Machine-learning estimates, not calculations

- monoclinic ZrO2 (space group P21/c), S on O's site next to interstitial F: surrogate HSE06 (remark: shallow levels aren't counted) +6/+5 charge-state transition energy above the VBM 0.33 eV
- monoclinic HfO2, 1NN complex of a single Re atom replacing Hf with an extra Cr atom between lattice sites: ML-estimated HSE06 fixed-charge binding energy for Re_Hf(-2) + Cr_i(-1) → Re_Hf–Cr_i(-3) 0.93 eV
- 3C-SiC, interstitial Cu adjacent to Cl on the Si sublattice: ML-estimated HSE06 complex binding energy, Cl_Si(-1) + Cu_i(+1) → Cl_Si–Cu_i(0) 1.84 eV
- diamond cubic Si (space group Fd-3m), Ag_Si-Te_Si pair: ML-HSE06 charge-conserving binding energy for Ag_Si(-1) + Te_Si(0) → Ag_Si–Te_Si(-1) 2.16 eV
- diamond, Si on C's site next to interstitial C: ML-estimated HSE06 binding energy of the 0 complex 1.21 eV
- bulk 2H-MoS2, C substituting for Mo paired with a Ca atom occupying a Mo site: ML-predicted HSE06 (remark: shallow levels aren't counted) ε(-1/-2) above the valence band maximum 0.71 eV
- beta-Si3N4 (space group P63/m), Se_N substitution paired with a missing Si atom: estimated HSE06 binding energy of the complex formed via Se_N(+1) + v_Si(-1) → Se_N–v_Si(0) 4.06 eV
- zinc-blende GaAs, nearest-neighbor pair of an extra, interstitial K atom and interstitial Cr: ML-estimated HSE06 (remark: shallow levels aren't counted) transition level above valence band (+2/+1) 0.63 eV
- alpha-SnO (space group P4/nmm), C_Sn-C_i pair: ML-estimated HSE06 binding energy with the Fermi level at the conduction band's bottom 2.05 eV
- HfSiO4 (space group I41/amd), nearest-neighbor pair of a Ni interstitial and an O vacancy: ML-predicted HSE06 reaction energy gain for v_O(0) + Ni_i(+1) → v_O–Ni_i(+1) 1.58 eV
- h-BN, B_N substitution paired with a hafnium atom occupying a boron site: ML-estimated HSE06 binding energy (positive if they attract) (B_N(0) + Hf_B(+1) → B_N–Hf_B(+1)) 0.77 eV
- θ-Al2O3, W interstitial in the +3 charge state: surrogate r2SCAN kinetic barrier to long-range diffusion 1.63 eV
- rock-salt MgO, single Fe interstitial and one Na atom in place of a host Mg atom side by side: surrogate HSE06 binding energy (positive if they attract) (Na_Mg(-1) + Fe_i(0) → Na_Mg–Fe_i(-1)) 0.21 eV
- bixbyite In2O3 (space group Ia-3), Mo_In-W_In complex: ML-estimated HSE06 reaction energy gain for Mo_In(+3) + W_In(+3) → Mo_In–W_In(+6) -2.61 eV
- Hf0.5Zr0.5O2 in hafnia's polar orthorhombic form, with Hf and Zr in alternate (001) planes, +3 state of mobile interstitial As: surrogate r2SCAN energy barrier for diffusion (excluding formation) 2.05 eV
- wurtzite GaN (space group P63mc), Mo-on-Ga substitution adjacent to an empty N lattice site: ML-estimated HSE06 neutral binding energy 1.94 eV
- α-quartz SiO2, Ca on the Si sublattice paired with substitutional C on the O site at nearest-neighbour distance: ML-HSE06 binding energy (positive if they attract) (C_O(0) + Ca_Si(0) → C_O–Ca_Si(0)) 4.95 eV
- CdTe (space group F-43m), Si_int in the +4 charge state, zinc-blende: ML-estimated r2SCAN migration enthalpy 1.32 eV
- rhombohedral LaAlO3, As in interstitial configuration carrying total charge +5: ML-predicted r2SCAN migration enthalpy 2.74 eV
- β-Ga2O3, Cl on the O sublattice directly beside Na at an interstitial site: ML-HSE06 binding energy at E_F = the host's own trapped hole's level -0.34 eV
- wurtzite beryllium oxide, In at the Be position complexed with an interstitial vanadium atom: ML-hybrid DFT (HSE06) pair binding energy ((In_{Be}–vanadiumᵢ)× from In_{Be}′ + vanadiumᵢ•, positive if bound) 2.54 eV
- wurtzite AlN (space group P63mc), Cl at a site normally held by N in the first coordination shell of an extra Co atom between lattice sites: surrogate HSE06 reaction energy gain for Cl_N(0) + Co_i(-1) → Cl_N–Co_i(-1) 0.92 eV
- YF3 (space group Pnma), migration of interstitial As, orthorhombic, charge +5: surrogate HSE06 long-range migration barrier 2.34 eV
- zinc-blende ZnSe, +2 state of Ta on interstitial sites: ML-estimated r2SCAN kinetic barrier to long-range diffusion 1.25 eV
- rutile TiO2, Hf on interstitial sites in charge state +2: surrogate r2SCAN migration barrier 1.73 eV
- bixbyite Y2O3, P on O's site next to interstitial K: ML-HSE06 (remark: shallow levels aren't counted) position of the 0/-2 level above the VBM 5.62 eV
- rutile SnO2, 1NN complex of Ta occupying one Sn site with an extra N atom between lattice sites: ML-predicted HSE06 binding energy at E_F = the valence band's top -0.57 eV
- InGaZnO4 (space group P2/m), 1NN complex of the Sc-on-Zn substitution with B on the Zn sublattice, an ordered alloy: ML-predicted HSE06 binding energy of the +2 complex -0.11 eV